Output of a DFT surrogate (not calculations)

Crystal, Symmetry, Case, Functional, Remark, Result
amorphous Mo91La9 oxide, -, -, ML-r²SCAN+rVV10, a learned potential made the glass, modulus of elasticity in tension 41.5 GPa
(0001)-oriented B36Sc17Sn surface, R-3m, -, ML-r2SCAN, -, adsorption energy E_ads of H at the r2SCAN level -1.08 eV
Rh4SbSe3, Fm-3m, -, ML-r2SCAN, -, formation energy -0.32 eV per atom
(010)-oriented δ-O3SiSr surface, -, from the bulk band edges, ML-HSE06, -, ionisation energy 6.44 eV
CuCd16Sn8Si8Bi31, P1, -, ML-r2SCAN, -, B0 37.4 GPa
CrO4Sb, P-1, -, ML-r2SCAN, -, "isotopically pure average lattice thermal conductivity at 300 K (r2SCAN, BTE) 23.7 W/mK"
BTeZr2, P63/mmc, -, ML-r2SCAN, -, electrical resistivity at 300 K 30.9 μΩ·cm
SiSO4, P1, S vacancy, ML-r²SCAN with HSE06 band edges, further charges may be stable, (−/0) level relative to the valence band maximum 3.24 eV
Te4Tl5, Pm-3m, -, ML-r²SCAN+rVV10, -, predicted energy gap 0.00 eV
α-Ga2O3(0001) contacted by ZrPt3, -, -, ML-r²SCAN with HSE06 band edges, this method failed a lab check, electron Schottky barrier 0.79 eV
PdC10N2H10Br2, P-1, -, ML-HSE06, -, predicted energy gap 3.28 eV
Ag2S4SnZn, I-42m, point defect Eu_{Sn}, ML-DD-RSH-CAM, further charges may be stable, (−/0) level relative to the valence band maximum 0.60 eV
BaSnBi2, P-1, -, ML-r2SCAN, -, formation energy -0.54 eV per atom
β-AlInxGa1−xO3 (x = 0.25)/β-Ga2O3 interface on β-Al0.75Ga1.25O3(−201), -, -, an ML model of a dielectric-dependent hybrid + SOC, this method failed a lab check, conduction band lineup (β-Ga2O3 measured from β-AlIn0.25Ga0.75O3) -0.61 eV
Ge8LaMn4, I4/mmm, -, ML-r2SCAN, without LO-TO splitting, highest optical phonon frequency at Γ 268 1/cm
In3Ru/amorphous SiO2, -, -, ML-r2SCAN, a learned potential made the glass; this method failed a lab check, effective work function of the metal on the dielectric 4.05 eV
In0.5625Al0.0625Ga0.375As/Al0.625Ga0.375As0.3125Sb0.6875 interface on GaSb(001), -, -, ML-HSE06 + SOC, this method failed a lab check, valence band lineup (In0.5625Al0.0625Ga0.375As measured from Al0.625Ga0.375As0.3125Sb0.6875) -0.12 eV
V2Cu3NiO10, I-42m, -, ML-r²SCAN+U, -, B0 142 GPa
ML SnSe contacted by Pb(100), -, -, ML-r²SCAN+rVV10, -, rigid work of separation 0.48 J m-2
amorphous Al39Si36Ta25 oxide, -, -, ML-HSE06, a learned potential made the glass, predicted gap with tail states 4.96 eV
AlRh2Si2, P-3m1, "Al–Si antisite pair, charge: 0", ML-r2SCAN, -, close anti-site pair energy 0.04 eV
GdB2O4F, P32, -, ML-r2SCAN, -, static εr 10.8
MnO4Te, P-1, -, ML-r²SCAN+U, -, shear modulus 55 GPa
amorphous Ta50W44Al6 oxide, -, -, ML-r²SCAN+rVV10, a learned potential made the glass, modulus of elasticity in tension 55 GPa
Ag3Ba15Ir2Mo, C2/c, -, ML-r2SCAN, -, plasma energy 1.28 eV
N12P6Pb4S, I-43m, -, ML-B3LYP, -, static εr 20.4
Ga2La2Pt, C2/m, -, ML-r2SCAN, -, shear modulus 22.4 GPa
GaP(110) contacted by TaPd2, -, -, ML-r2SCAN, -, interface energy 0.73 J m-2
a-Si-La-Mg-O (cation ratio Si:La:Mg = 58:37:5), -, -, ML-HSE06, a learned potential made the glass, predicted gap with tail states 5.77 eV
Al2BeN4Sn, P21, -, ML-r2SCAN, -, r2SCAN electronic dielectric constant 4.97
Hf2NbCd4Co8Ir3, P31m, -, ML-r2SCAN, -, predicted energy gap 0.00 eV
Al4SiO8, C2/m, "Al and Si on each other's sites, charge: 0", ML-r2SCAN, -, close anti-site pair energy -0.10 eV